Surrogate-model predictions

{"compound": "R-3m NaInS2(10-14) on P-4m2 InGaP2(001) [zincblende (100)]", "method": "estimated r2SCAN+rVV10", "interface separation energy [J/m²]": 0.84}
{"compound": "CrSi2-type NbGe2(10-11)/hexagonal Cr2AlC(0001)", "method": "estimated r2SCAN+rVV10", "interface separation energy [J/m²]": 4.1}
{"compound": "orthorhombic PtSi(101)/face-centered cubic Pd(110)", "method": "estimated r2SCAN+rVV10", "interface separation energy [J/m²]": 3.95}
{"compound": "Rh(111) on Mo2C(111) (ζ-Fe2N structure)", "method": "estimated r2SCAN+rVV10", "remark": "this method has passed no lab check, and failed one on pairs that react", "work of interfacial separation per unit area [J/m²]": 4.14}
{"compound": "tetragonal HfSiS(001)/hexagonal TaSi2(10-10)", "method": "estimated r2SCAN+rVV10", "interface separation energy [J/m²]": 1.42}
{"compound": "hexagonal GaN(10-10)/zircon-type TaBO4(110)", "method": "estimated r2SCAN+rVV10", "interface separation energy [J/m²]": 1.19}
{"compound": "Fm-3m PbF2(111) on P-3m1 SrZn2As2(0001)", "method": "estimated r2SCAN+rVV10", "interface separation energy [J/m²]": 0.93}
{"compound": "P63/mmc Re(10-11) on P63/mmc Tm(10-11)", "method": "estimated r2SCAN+rVV10", "interface separation energy [J/m²]": 3.99}
{"compound": "Fm-3m BaS(100) on Fm-3m NaCl(100)", "method": "estimated r2SCAN+rVV10", "interface separation energy [J/m²]": 0.29}
{"compound": "cubic TiIr3(110)/rhombohedral Bi2GeTe4(0001)", "method": "estimated r2SCAN+rVV10", "remark": "this method failed a lab check: work of separation", "interface separation energy [J/m²]": 2.29}
{"compound": "hexagonal C(0001)/cubic Cu3Au(111)", "method": "estimated r2SCAN+rVV10", "interface separation energy [J/m²]": 0.44}
{"compound": "LaScO3(001)/Be(0001) interface", "method": "estimated r2SCAN+rVV10", "remark": "this method failed a lab check: a work of adhesion's change between two substrates", "work of interfacial separation per unit area [J/m²]": 1.33}
{"compound": "P63/mmc WB2(0001) on Pmmn Cu3Al(100)", "method": "estimated r2SCAN+rVV10", "interface separation energy [J/m²]": 4.31}
{"compound": "P63/mmc Ru(0001) on R-3m NaN3(11-20)", "method": "estimated r2SCAN+rVV10", "remark": "this method failed a lab check: work of separation", "interface separation energy [J/m²]": 0.69}
{"compound": "α-Ti3AlC2(0001)/rhombohedral RbHoSe2(0001)", "method": "estimated r2SCAN+rVV10", "remark": "this method failed a lab check: work of separation", "interface separation energy [J/m²]": 0.34}
{"compound": "I4/mcm Ta2Ni(110) on I4/mcm Ta2Si(101)", "method": "estimated r2SCAN+rVV10", "interface separation energy [J/m²]": 4.76}